| Crystal | Symmetry | System | Method | Remark | Result |
|---|---|---|---|---|---|
| monolayer SnSe2 on VN(100) | - | - | ML-r²SCAN+rVV10 with HSE06 band edges | this method failed a lab check | Schottky barrier height for electrons 0.04 eV |
| GaP(001) contacted by YGe | - | - | ML-r²SCAN with HSE06 band edges | this method failed a lab check | Schottky barrier height for electrons 0.94 eV |
| amorphous Al-Sr-O (cation ratio Al:Sr = 67:33) | - | - | ML-r²SCAN with HSE06's shift | a learned potential made the glass; this method failed a lab check | estimated Tauc-plot optical bandgap 5.21 eV |
| Ti9Mn5V3N5 | P1 | - | ML-r2SCAN | - | shear modulus 114 GPa |
| 1L Sb2Te3 contacted by Ca2N | - | - | ML-r²SCAN+rVV10 with HSE06 band edges | this method failed a lab check | Schottky barrier height for electrons -0.28 eV |
| 2L-Pt2TlSe3 | - | - | ML-r²SCAN+rVV10 | this method failed a lab check | work of adhesion (Wad) 0.478 J m⁻² |
| La2ZnZrO6 | R-3 | Zn vacancy hopping, ion charge: 2, path: the easiest | ML-r²SCAN on a learned potential's paths | - | migration barrier 2.18 eV |
| amorphous Si-P-S (35 at.% P and 29 at.% S, balance Si) | - | - | ML-r²SCAN+rVV10 | a learned potential made the glass | mass per unit volume 2.42 g/cc |